Estimates, from a fitted model

# ML-estimated low-frequency dielectric constant; ML-estimated total thermal conductivity [W m⁻¹ K⁻¹]; ML-estimated Debye temperature [kelvins]; ML-estimated volume per atom [Å³]
CdCa2N2 15 5.1 402 17.10
Ag4B2TeO6 11 0.74 225 13.41
CoCa3O4 13 5.2 543 12.93
Sc0.92Nb1.08Br1.97O0.03 12 1.87 221 23.7
Zn2MgWO6 18 3.14 454 10.68
NdCsSb2O7 15 1.85 390 15.30
Gd2Sn1.95Ge0.05Se7 20 0.71 202 25.7
CrN2 21 56 1003 7.92
HoCo3O6 13 5.01 477 10.18
AlRbTe2O8 (space group #164) 8.0 3.05 342 14.83
PCO3 3.8 6.3 300 14.14
Ta3NdSr3O12 28 1.27 396 13.85
Bi0.1Sb0.9I3 (space group #148) 12 0.419 109 42.1
Ta7LaO19 44 2.54 316 12.41
NiInSiO5H 9 3.92 519 10.26
Bi3Te4Br5O10 26 0.81 182 19.84
PdCe2O4 20 3.39 369 14.32
BiGaLaLiO5 33 1.70 366 13.26
ClPd 8 5.7 171 20.4
La1.88Sc0.12CoAlO6 20 4.09 520 11.06
KAs3H2O9 7.6 2.47 379 12.41
MnO0.9F0.1 18 4.78 476 11.64
IAgTiO3 17 0.85 244 16.27
ClErO6SrTe2 12 1.19 265 17.22
Mg1.692Hg0.108Fe0.22SiO4 7.7 3.79 647 10.66
LaSr3P3O12 (space group #166) 10 2.06 463 13.35
Na3EuSi3H2O10 7.4 2.80 427 12.30
VTa3Ca5O15 28 1.52 478 12.60
SrLa12W5O34 21 2.08 359 14.52
NbO2Br 19 3.07 276 18.15
BaCuGe2O6 9 2.70 345 14.37
ZnZr0.26Ti0.74O3 42 2.36 534 10.57